According to ML-r2SCAN+rVV10 with HSE06 band edges, Pd(001)/BaO-terminated BaTiO3(001) (cubic perovskite structure) has a Schottky barrier height for electrons of 1.83 eV.

According to ML-r2SCAN+rVV10 with HSE06 band edges, Al(111)/Sr-terminated SrZrO3(101) (orthorhombic perovskite structure) has a Schottky barrier height for electrons of 0.88 eV.

At the ML-r2SCAN+rVV10 with HSE06 band edges level, RuAl(110)/Ta2O5(100) (B-type pentoxide structure) shows a Schottky barrier height for electrons of 1.03 eV.

According to ML-r2SCAN+rVV10 with HSE06 band edges, Ce(001)/CaF2(110) (fluorite structure) has a Schottky barrier height for electrons of 2.33 eV.

At the ML-r2SCAN+rVV10 with HSE06 band edges level, Pd(111)/WO3(010) (monoclinic tungsten trioxide structure) shows a Schottky barrier height for electrons of 0.12 eV.

According to ML-r2SCAN+rVV10 with HSE06 band edges, Re(0001) on LaPO4(001) (monazite structure) has a Schottky barrier height for electrons of 3.13 eV.

According to ML-r2SCAN+rVV10 with HSE06 band edges, TiN(001)/MgWO4(010) (wolframite structure) has a Schottky barrier height for electrons of 0.25 eV.

At the ML-r2SCAN+rVV10 with HSE06 band edges level, Os(0001)/SrSnO3(001) (orthorhombic perovskite structure) shows a Schottky barrier height for electrons of 0.41 eV.

At the ML-r2SCAN+rVV10 with HSE06 band edges level, Zn(0001)/Ta3N5(011) (pseudobrookite structure) shows a Schottky barrier height for electrons of 0.00 eV.

At the ML-r2SCAN+rVV10 with HSE06 band edges level, Pb(111) on ZrO2-ended BaZrO3(001) (cubic perovskite structure) shows a Schottky barrier height for electrons of 1.69 eV.

At the ML-r2SCAN+rVV10 with HSE06 band edges level, Bi(0001)/KCl(001) (rock salt structure) shows a Schottky barrier height for electrons of 3.27 eV.

According to ML-r2SCAN+rVV10 with HSE06 band edges, Au(001)/CaMoO4(112) (scheelite structure) has a Schottky barrier height for electrons of 1.25 eV.

At the ML-r2SCAN+rVV10 with HSE06 band edges level, Ga(010)/HfSiO4(101) (zircon structure) shows a Schottky barrier height for electrons of 3.20 eV.

According to ML-r2SCAN+rVV10 with HSE06 band edges, Na(110)/YPO4(100) (zircon structure) has a Schottky barrier height for electrons of 2.17 eV.

According to ML-r2SCAN+rVV10 with HSE06 band edges, CuAu(101)/HfO2(210) (polar orthorhombic hafnia structure) has a Schottky barrier height for electrons of 2.97 eV.

According to ML-r2SCAN+rVV10 with HSE06 band edges, CuZn(110)/NaCl(110) (rock salt structure) has a Schottky barrier height for electrons of 2.98 eV.

According to ML-r2SCAN+rVV10 with HSE06 band edges, Os(0001)/Y2O3(110) (bixbyite structure) has a Schottky barrier height for electrons of 2.54 eV.

According to ML-r2SCAN+rVV10 with HSE06 band edges, Pb(111)/Li2SiO3(100) (lithium metasilicate structure) has a Schottky barrier height for electrons of 3.55 eV.

At the ML-r2SCAN+rVV10 with HSE06 band edges level, V(110)/YTaO4(−111) (M′-fergusonite structure) shows a Schottky barrier height for electrons of 1.37 eV.

According to ML-r2SCAN+rVV10 with HSE06 band edges, CuAu(101) on Nb2O5(111) (B-type pentoxide structure) has a Schottky barrier height for electrons of 0.66 eV.

According to ML-r2SCAN+rVV10 with HSE06 band edges, Tl(0001) on WO3(001) (monoclinic tungsten trioxide structure) has a Schottky barrier height for electrons of 0.28 eV.

At the ML-r2SCAN+rVV10 with HSE06 band edges level, Re(0001)/NaCl(001) (rock salt structure) shows a Schottky barrier height for electrons of 2.85 eV.

According to ML-r2SCAN+rVV10 with HSE06 band edges, Cd(0001)/YTaO4(010) (M′-fergusonite structure) has a Schottky barrier height for electrons of 0.96 eV.

At the ML-r2SCAN+rVV10 with HSE06 band edges level, Sb(0001) on Hf-ended SrHfO3(101) (orthorhombic perovskite structure) shows a Schottky barrier height for electrons of 3.44 eV.

According to ML-r2SCAN+rVV10 with HSE06 band edges, AgMg(110)/GaN(10−10) (wurtzite structure) has a Schottky barrier height for electrons of 1.40 eV.

According to ML-r2SCAN+rVV10 with HSE06 band edges, CuAu(101)/PbWO4(101) (scheelite structure) has a Schottky barrier height for electrons of 2.18 eV.

According to ML-r2SCAN+rVV10 with HSE06 band edges, NiAl(110)/Li3PO4(110) (lithiophosphate structure) has a Schottky barrier height for electrons of 4.49 eV.

At the ML-r2SCAN+rVV10 with HSE06 band edges level, Ti(0001) on BaF2(111) (fluorite structure) shows a Schottky barrier height for electrons of 1.84 eV.

According to ML-r2SCAN+rVV10 with HSE06 band edges, Ir(001)/HfGeO4(001) (scheelite structure) has a Schottky barrier height for electrons of 2.46 eV.

According to ML-r2SCAN+rVV10 with HSE06 band edges, Sn(100) on La2SiO5(100) (X1 oxyorthosilicate structure) has a Schottky barrier height for electrons of 2.58 eV.

At the ML-r2SCAN+rVV10 with HSE06 band edges level, Tl(0001)/LaAlO3(11−20) (rhombohedral perovskite structure) shows a Schottky barrier height for electrons of 1.27 eV.

At the ML-r2SCAN+rVV10 with HSE06 band edges level, Zn(0001)/Al2O3(11−20) (corundum structure) shows a Schottky barrier height for electrons of 2.57 eV.